Estimates only: a machine-learned model predicted what each named method would give, and no value below is a calculation or measurement. Some random noise has been added.

Note on a complex of S at an interstitial site and substitutional Bi on the Ge site at nearest-neighbour separation in Ge: pair binding strength (energy by which the neutral pair lies below its separate neutral constituents) with surrogate HSE06 is about 0.7 eV.
In this work, the pair binding energy for Li at an interstitial site paired with the B_Si substitutional defect at nearest-neighbour distance in SiGe, ordered as zinc blende (the real alloy is random) (remark: all defects neutral) at the surrogate HSE06 level is 0.9 eV.
With exchange and correlation described by surrogate HSE06, the binding energy for a complex of one Li atom in place of a host Ge atom and As occupying one Ge site at nearest-neighbour separation in germanium (remark: all defects neutral) is 2.0 eV.
The surrogate HSE06 prediction for the pair binding energy of an extra Au atom between lattice sites next to Sc on the Al sublattice in AlAs (F-43m) (remark: all defects neutral) is 0.56 eV.
Density functional theory with surrogate HSE06 puts the pair binding energy (energy of the isolated neutral defects minus that of the neutral pair) for the first-neighbour pair formed by Pd occupying one Ge site and the Ti interstitial in germanium at 2.2 eV.
For the nearest-neighbour pair of a single Ta interstitial and substitutional Fe in Ge (Fd-3m), we find the surrogate HSE06 complex binding energy (sum of the two neutral formation energies minus that of the neutral pair) to be 2.7 eV.
Our surrogate r2SCAN+rVV10 estimate of the relaxed separation work (lower of the values for leaving the impurity on the film or on the substrate) for the Ni(001)/ZrO2(100) (polar orthorhombic hafnia structure) boundary decorated with 5.8 atoms/nm² of S (remark: this method failed a lab check: a work of adhesion's change between two substrates) is about 0.36 J/m2.
[surrogate HSE06] The defect-defect binding energy for the Pt_Ga substitutional defect and Br on the N sublattice in adjacent positions in the wurtzite GaN lattice (remark: all defects neutral) is about 2.1 eV.
What does surrogate r2SCAN give for the dopant segregation energy of Au at an interstitial site in the interfacial region of Sb/Si(110) (remark: an idealized interface)? about -2.43 eV.
